Estimates for ideal, clean interfaces

Compound & Method & Remark & Separation work [J/m^2] \\
\hline
Pm-3m TiTc(110) on Fd-3m NdPt2(110) & surrogate r2SCAN+rVV10 & - & 3.87 \\
Bi$_2$Te$_3$ (0001) [R$\bar{3}$m]/ThCl$_4$ (100) [I4$_1$/amd] interface & surrogate r2SCAN+rVV10 & - & 0.16 \\
C2/m Pt3Si(110) on R-3m RbTbSe2(10-14) & surrogate r2SCAN+rVV10 & this method failed a lab check: work of separation & 1.07 \\
RuO$_2$ (110) [P4$_2$/mnm]/Ta$_5$B$_6$ (010) [Cmmm] interface & surrogate r2SCAN+rVV10 & - & 3.85 \\
MoN (10$\bar{1}$0) [P6$_3$mc]/YGe$_3$ (021) [Cmcm] interface & surrogate r2SCAN+rVV10 & - & 2.5 \\
KZnF$_3$ (110) [Pm$\bar{3}$m]/FeSe$_2$ (101) [Pnnm] interface & surrogate r2SCAN+rVV10 & - & 0.7 \\
Sr$_3$SnO (100) [Pm$\bar{3}$m]/ZrB$_{12}$ (100) [Fm$\bar{3}$m] interface & surrogate r2SCAN+rVV10 & - & 2.4 \\
cubic MgCu₂(100) deposited on cubic Rb₂PtCl₆(111) & surrogate r2SCAN+rVV10 & this method failed a lab check: work of separation & 1.04 \\
ZnAl$_2$O$_4$ (110) [Fd$\bar{3}$m]/CaSnO$_3$ (100) [Pnma] interface & surrogate r2SCAN+rVV10 & - & 3.22 \\
MoS$_2$ (0001) [R3m]/AlNbO$_4$ (001) [C2/m] interface & surrogate r2SCAN+rVV10 & - & 0.36 \\
Fddd TiSi2(010) on Fm-3m Al(111) & surrogate r2SCAN+rVV10 & - & 2.55 \\
P4/mcc TaTe4(100) on Fm-3m Co2MnAl(111) & surrogate r2SCAN+rVV10 & - & 2.22 \\
Mg (10$\bar{1}$0) [P6$_3$/mmc]/Ta$_3$N$_5$ (001) [Cmcm] interface & surrogate r2SCAN+rVV10 & this method failed a lab check: work of separation & 1.96 \\
Pm-3m YbHg(100) on Fm-3m TiC(100) & surrogate r2SCAN+rVV10 & - & 2.14 \\
Fe$_3$Al$_2$Si$_4$ (001) [Cmcm]/PdTe (0001) [P6$_3$/mmc] interface & surrogate r2SCAN+rVV10 & - & 3.11 \\
Tb$_2$O$_2$Te (103) [I4/mmm]/DyCl$_3$ (010) [Cmcm] interface & surrogate r2SCAN+rVV10 & - & 0.82 \\